Surrogate-model predictions

At the ML-estimated HSE06 level, a pair made of a Mg dopant on a Hf site and a Te dopant on an O site in monoclinic HfO₂ (remark: shallow levels aren't counted) shows a (0/2-) CTL above the VBM of 2.72 eV. At the estimated HSE06 level, a pair made of a Ba dopant on a Zr site and K in an interstitial position in monoclinic ZrO₂ (remark: shallow levels aren't counted) shows a (+/-) CTL above the VBM of 1.45 eV. At the estimated r2SCAN level, N diffusing interstitially in SiC [No. 186] (4H, 1+ charge state) shows a migration barrier of 2.48 eV. At the ML-HSE06 level, a pair made of a C dopant on an O site and a K dopant on an Al site in alpha-Al₂O₃ [No. 167] (remark: shallow levels aren't counted) shows a (+/0) CTL above the VBM of 2.61 eV. At the ML-predicted HSE06 level, a pair made of a Hf dopant on a Ga site and a missing Ga atom in GaN (gallium nitride) shows an association energy (n-type limit, EF = Ec, positive means attraction) of 1.88 eV.